Machine-learning estimates, not calculations

1. Y3Ge4 (001) [Cmcm] on a PdHg (111) [P4/mmm] substrate: ML-predicted r²SCAN+rVV10 W_sep 2.62 J/m2
2. P4/mmm MnPd(110) on Pnma MoO3(100): ML-predicted r²SCAN+rVV10 (remark: this method failed a lab check: work of separation) W_sep 1.8 J/m2
3. Al4C3 (0001) [R-3m] on a K2MgH4 (001) [I4/mmm] substrate: ML-predicted r²SCAN+rVV10 W_sep 0.43 J/m2
4. Pm-3n Nb3Pt(111) on Im-3m K(100): ML-predicted r²SCAN+rVV10 W_sep 1.15 J/m2
5. Pmmm KAuO2(010) on Fm-3m MgO(100): ML-predicted r²SCAN+rVV10 W_sep 0.22 J/m2
6. MoC (11-20) [P-6m2] on a HfC (100) [Fm-3m] substrate: ML-predicted r²SCAN+rVV10 W_sep 2.63 J/m2
7. CoPt (101) [P4/mmm] on a K (110) [Im-3m] substrate: ML-predicted r²SCAN+rVV10 W_sep 1.39 J/m2
8. LaSeF (10-10) [P63/mmc] on a LaAlO3 (110) [Pm-3m] substrate: ML-predicted r²SCAN+rVV10 W_sep 1.04 J/m2
9. TlF (100) [Pbcm] on a BiAlO3 (11-20) [R3c] substrate: ML-predicted r²SCAN+rVV10 W_sep 0.4 J/m2
10. Na2Se (111) [Fm-3m] on a ZnGeO3 (0001) [R-3] substrate: ML-predicted r²SCAN+rVV10 W_sep 1.48 J/m2
11. MgAg (110) [Pm-3m] on a SiC2N4 (100) [Pn-3m] substrate: ML-predicted r²SCAN+rVV10 (remark: this method failed a lab check: work of separation) W_sep 1.02 J/m2
12. Nb2Se3 (10-1) [P21/m] on a CrO2 (110) [P42/mnm] substrate: ML-predicted r²SCAN+rVV10 W_sep 0.82 J/m2
13. HfO2 (100) [P42/nmc] on an YAlO3 (100) [Pnma] substrate: ML-predicted r²SCAN+rVV10 W_sep 2.56 J/m2
14. Ni3N (0001) [P6322] on a Bi (01-12) [R-3m] substrate: ML-predicted r²SCAN+rVV10 W_sep 2.46 J/m2
15. YPt2 (110) [Fd-3m] on a NbGa3 (112) [I4/mmm] substrate: ML-predicted r²SCAN+rVV10 W_sep 3.07 J/m2
16. Nb2B3 (010) [Cmcm] on a LiPd (0001) [P-6m2] substrate: ML-predicted r²SCAN+rVV10 W_sep 3.91 J/m2